A fitted model's guesses (not calculations):

According to ML-r2SCAN+rVV10, triclinic Co₃VMg₃Cs₂PoSe₁₁ (P1, No. 1) has an average electron effective mass of 7.0 m0.
According to ML-DFT-r2SCAN, YAs on AlN(000-1) has a γ_int of 2.12 J/m2.
According to ML-DFT-r2SCAN, largely disordered Y3Ti on amorphous HfSiO4 (remark: a learned potential made the glass) has a work of separation with slabs frozen at the interface geometry of 3.78 J/m2.
According to ML-DFT-r2SCAN, ScPd4Rh (C2/m) has a free-carrier plasma frequency of 4.20 eV.
At the ML-r2SCAN+rVV10 level, monoclinic C₂H₆NaO₃PSe (P2₁/c, No. 14) shows an effective mass of a hole (m*_h) of 5.7 m0.
According to ML-DFT-PBEsol, Li7Sc8Mn8BeIn6Al (R3m) has an elastic shear modulus of 40.1 GPa.
At the ML-DFT-r2SCAN level, monoclinic intermetallic Sc₄TiNiRh₃ (C2/m, No. 12) shows an elastic shear modulus of 45.9 GPa.
At the ML-r2SCAN with hybrid band edges level, amorphous Ti0.8Si0.2O2 on SiGe3 (remark: a learned potential made the glass; this method failed a lab check) shows an electron tunneling barrier of 1.03 eV.
According to ML-DFT-r2SCAN, Ga as a dilute alloying solute in cubic Nb (niobium) (Im3̄m, No. 229) has a solution energy referenced to the solute's elemental chemical potential of -0.79 eV.
According to ML-r2SCAN+rVV10, the (011̄2) surface of rhombohedral calcium mercury oxide (CaHgO₂) (R3̄m, No. 166) has an E_surf of 0.57 J/m2.
According to ML-DFT-r2SCAN, orthorhombic lanthanum gold oxide (La₃AuO) (Cmcm, No. 63) has a r2SCAN plasma frequency of 2.76 eV.
According to ML-DFT-r2SCAN, monoclinic SrAsP (C2, No. 5) has an optical dielectric constant of 10.4.